Machine-learning estimates, not calculations

| formula | space group | system | method | result |
|---|---|---|---|---|
| GaP | F-43m | B migration by the vacancy mechanism, zinc-blende, on Ga's site, paired with a vacancy of Ga, charge -3 | surrogate r2SCAN | energy barrier for diffusion (excluding formation) 2.32 eV |
| fluorite-type NiSi2 | - | vacancy-assisted Fe on Si sites (with V_Si) | surrogate r2SCAN | energy barrier for diffusion (excluding formation) 2.03 eV |
| 4H-SiC | - | Cd atom at an interstitial site with charge +2 | surrogate r2SCAN | migration energy 1.49 eV |
| rhombohedral YOF | - | interstitial C atoms, q = 0 | estimated r2SCAN | kinetic barrier to long-range diffusion 1.82 eV |